Estimates for ideal, clean interfaces

a film of Pd<sub>3</sub>Sn(100) (Pm-3m) on MoSi<sub>2</sub>(001) (I4/mmm) was studied in ML-r2SCAN+rVV10, where its ideal work of separation (W<sub>sep</sub>) equals 4.28 J/m².

Within ML-r2SCAN+rVV10, a film of Ti<sub>2</sub>O<sub>3</sub>(0001) (R-3c) on ZnTiO<sub>3</sub>(0001) (R-3) (remark: this method failed a lab check: work of separation) is found to have an ideal work of separation (W<sub>sep</sub>) of 3.11 J/m².

AlF<sub>3</sub>(10−10) (rhombohedral trifluoride structure) covered by Mg(0001) was studied in ML-r2SCAN+rVV10 (remark: this method failed a lab check: a work of adhesion's change between two substrates), where its separation work equals 0.67 J/m².

Within ML-r2SCAN+rVV10, a film of LaRhO<sub>3</sub>(110) (Pnma) on La<sub>4</sub>Ti<sub>3</sub>O<sub>12</sub>(0001) (R-3) is found to have an ideal work of separation (W<sub>sep</sub>) of 2.7 J/m².

Within ML-r2SCAN+rVV10, a film of TmMg(110) (Pm-3m) on TiSe<sub>2</sub>(0001) (P-3m1) is found to have an ideal work of separation (W<sub>sep</sub>) of 2.18 J/m².

Within ML-r2SCAN+rVV10, a film of Ta<sub>2</sub>Se(001) (P4/nmm) on Ti<sub>2</sub>O(10-10) (P-3m1) is found to have an ideal work of separation (W<sub>sep</sub>) of 2.17 J/m².

a film of NdHg(111) (Pm-3m) on Cr<sub>3</sub>C(010) (Pnma) was studied in ML-r2SCAN+rVV10, where its ideal work of separation (W<sub>sep</sub>) equals 3.55 J/m².

a film of NaRhO<sub>2</sub>(0001) (R-3m) on Na<sub>3</sub>Sb(0001) (P6<sub>3</sub>/mmc) was studied in ML-r2SCAN+rVV10, where its ideal work of separation (W<sub>sep</sub>) equals 1.35 J/m².